crystal & space group & case & functional & remark & result \\
\hline
(113) Ba4 Ga3 Pt1 surface & Pmm2, No. 25 & - & ML-DFT (r2SCAN) & - & E$_{vac}$ − E$_F$ 2.47 eV \\
Y4Zr6Sc7Si11 & R-3 & - & ML-r2SCAN+D4 & - & shear modulus G 64 GPa \\
bilayer of ZnBr$_2$ & - & - & ML-r2SCAN+rVV10 & this method failed a lab check & ideal work of separation 0.189 J/m^2 \\
C1 P1 Ti1 V1 & P$\bar{3}$m1, No. 164 & - & ML-DFT (r2SCAN) & - & shear modulus G 157 GPa \\
Pd5B2 on BP(110) & - & - & ML-r2SCAN with HSE06 band edges & this method failed a lab check & n-type SBH 1.28 eV \\
monolayer PdSe2 on Cu(111) & - & - & ML-r2SCAN+rVV10 with HSE06 band edges & this method failed a lab check & n-type SBH 0.91 eV \\
magnesium difluoride (MgF$_2$) & Pbcn, No. 60 & (021) facet & ML-DFT (r2SCAN) & - & IP 9.15 eV \\
Ge1 Nb3 O20 Pr4 Rh3 & P2$_1$/c, No. 14 & cobalt incorporated on the germanium sublattice, under the most favorable growth conditions for the defect & ML-r2SCAN with HSE06 band edges & further charges may be stable & E$_{form}$ (E$_F$ at midgap) -0.15 eV \\
(001) Bi3 Fe1 Nb12 O36 surface & P1, No. 1 & - & ML-DFT (r2SCAN) & - & surface formation energy 0.81 J/m^2 \\
KCl(100) on a cubic C(110) substrate & - & - & ML-r2SCAN+rVV10 & this method failed a lab check & work of separation W$_{sep}$ 0.27 J/m^2 \\
La10 Pu3 Te3 & P$\bar{6}$2m, No. 189 & - & ML-DFT (r2SCAN) & - & estimated energy gap 0.00 eV \\
Mg8Ni2Pt3Rh & P4/mmm & - & ML-DFT (r2SCAN) & - & ω$_p$ 5.06 eV \\
Ni8 Pt6 Si14 Ti9 & I4/mmm, No. 139 & - & ML-DFT (r2SCAN) & - & ω$_p$ 1.91 eV \\
H20 Ir4 Ti9 Zn3 & C2, No. 5 & - & ML-DFT (r2SCAN) & - & effective mass (holes) 3.3 m_0 \\
dicalcium germanate (Ca$_2$GeO$_4$) & Pnma, No. 62 & germanium self-interstitial & ML-hybrid DFT (HSE06) & further charges may be stable & (+1/0) defect level above the top of the valence band 3.87 eV \\
S1 Sc3 Se3 & C2/c, No. 15 & - & ML-DFT (r2SCAN) & - & compression modulus 68 GPa \\
Pt(111) on NbC(110) (rock salt structure) & - & - & ML-r2SCAN+rVV10 & this method failed a lab check & work of separation W$_{sep}$ 4.55 J/m^2 \\
amorphous SiO2/HfO2 with an oxide layer of 50% P and 50% Zr & - & - & ML-DFT (r2SCAN) & a learned potential made the glass; this method failed a lab check; the HfO2 is largely crystalline & V$_{th}$ shift -0.293 V \\
Lu1 N4 Ti2 & Cmmm, No. 65 & neutral vacant nitrogen site, N-rich conditions & ML-DFT (r2SCAN) & - & E$_f$ -0.29 eV \\
Ca1 O4 Ti2 & Pnma, No. 62 & temperature: 300 K & ML-r2SCAN+U & - & isotope-pure lattice thermal conductivity (LTC) 9.4 W/m·K \\
ZrNb3C4 & Cmmm & (201) surface & ML-DFT (r2SCAN) & - & E$_{vac}$ − E$_F$ 3.46 eV \\
(110) Ba9 C5 N6 Sr3 Zr8 surface & Pm$\bar{3}$m, No. 221 & - & ML-DFT (r2SCAN) & - & surface formation energy 0.56 J/m^2 \\
Zn in Al at 750 K & - & - & ML-DFT (r2SCAN) & - & free energy of grain boundary segregation -0.16 eV \\
Cu1 Rh1 S2 & P2$_1$/m, No. 11 & - & ML-r2SCAN and r2SCAN+rVV10 & - & static k value 13.1 \\
Cs2K2Np3VO12 & P4/mmm & - & ML-DFT (r2SCAN) & - & effective mass (holes) 4.4 m_0 \\
Y$_{0.58}$Si$_{0.29}$Ta$_{0.13}$O$_{1.474}$N$_{0.201}$ glass & - & - & an ML model of a learned potential & - & volumetric mass density 5.00 g/cm³ \\
Si$_{0.53}$Ta$_{0.37}$Y$_{0.1}$O$_{1.228}$N$_{0.605}$ glass & - & - & ML-DFT (r2SCAN) & a learned potential made the glass & estimated electronic band gap taking tail states into account 2.62 eV \\
I4/mmm Ba2ZrS4(001) on Fd-3m ZnGa2O4(110) & - & - & ML-r2SCAN+rVV10 & this method failed a lab check & work of separation W$_{sep}$ 1.04 J/m^2 \\
O7 W2 Zn1 & P2$_1$, No. 4 & - & ML-DFT (r2SCAN) & - & electron effective mass m* 2.03 m_0 \\
PrH$_2$(111) on a KDyS$_2$(10$\bar{1}$4) substrate & - & - & ML-r2SCAN+rVV10 & this method failed a lab check & work of separation W$_{sep}$ 0.69 J/m^2 \\
Cu2 S6 Zn1 & Pnnm, No. 58 & - & ML-r2SCAN+rVV10 & - & estimated energy gap 0.00 eV \\
AgSbO3/YGa0.5In0.5O3 on K0.5Ag0.5TaO3(001) & - & - & an ML model of a dielectric-dependent hybrid + spin-orbit coupling & this method failed a lab check & valence band offset ΔE$_v$ (positive if lower in YGa$_{0.5}$In$_{0.5}$O$_3$) 0.76 eV \\